Pnnm FeSe2(101) on P63/mmc Li3P(0001) | ML-r²SCAN+rVV10 (remark: this method failed a lab check) | interfacial work of separation: 0.77 J/m²
tetragonal CuAl2(101) on top of rhombohedral CuAlO2(11-20), fit 2 | ML-r²SCAN+rVV10 (remark: this method failed a lab check) | interfacial work of separation: 1.42 J/m²
cubic VH2(111) on top of W(100) [Im-3m], fit 2 | ML-r²SCAN+rVV10 (remark: this method failed a lab check) | interfacial work of separation: 4.10 J/m²
Fm-3m HfN(100) on R-3m RbSmS2(0001) | ML-r²SCAN+rVV10 (remark: this method failed a lab check) | interfacial work of separation: 0.20 J/m²
cubic ZrN(100) on top of rhombohedral SrCN2(11-20) | ML-r²SCAN+rVV10 (remark: this method failed a lab check) | interfacial work of separation: 0.80 J/m²
monoclinic VS4(11-1) on top of cubic SrS(100) | ML-r²SCAN+rVV10 (remark: this method failed a lab check) | interfacial work of separation: 0.33 J/m²
P42/mnm MgF2(101) on Fm-3m LaTe(100) | ML-r²SCAN+rVV10 (remark: this method failed a lab check) | interfacial work of separation: 0.70 J/m²
rhombohedral NaErS2(0001) on top of monoclinic ZrMo2O8(20-1) | ML-r²SCAN+rVV10 (remark: this method failed a lab check) | interfacial work of separation: 0.41 J/m²